compound & space group & system & method & remark & energy of formation of the defect with the Fermi energy at the gap centre, in the growth limit that favours it [eV] \\
\hline
SrPbW$_2$O$_8$ & I$\bar{4}$, #82 & point defect $\mathrm{Ag_{Sr}}$ & an ML model of the study of a defect (r2SCAN, against HSE06's band edges) & further charges may be stable & 0.30 \\